Estimates for ideal, clean interfaces

Bi(0001) on NaCl(001) (rock salt structure) by estimated r²SCAN+rVV10 (remark: this method failed a lab check: a work of adhesion's change between two substrates) -> interfacial cleavage energy 0.22 J/m²
film of hexagonal Tm (10-10) on cubic TmTl (110) by estimated r²SCAN+rVV10 -> work of separation (WoS) 2.09 J/m²
film of cubic Ir (110) on trigonal CaMg2Bi2 (0001) by estimated r²SCAN+rVV10 (remark: this method failed a lab check: work of separation) -> work of separation (WoS) 2.81 J/m²
I4/mcm W2B(211) on Cmcm NiB(010) by estimated r²SCAN+rVV10 -> work of separation (WoS) 4.31 J/m²
Au (001) on top of SrO (110) (rock salt structure) by estimated r²SCAN+rVV10 (remark: this method failed a lab check: a work of adhesion's change between two substrates) -> interfacial cleavage energy 1.16 J/m²
film of orthorhombic PtGe2 (101) on trigonal PtSe2 (0001) by estimated r²SCAN+rVV10 -> work of separation (WoS) 0.78 J/m²
film of hexagonal Os (10-11) on hexagonal V2AlC (0001) by estimated r²SCAN+rVV10 -> work of separation (WoS) 6.5 J/m²
Cmcm YSi(010) on I-42d CuGaSe2(110) by estimated r²SCAN+rVV10 (remark: this method failed a lab check: work of separation) -> work of separation (WoS) 1.52 J/m²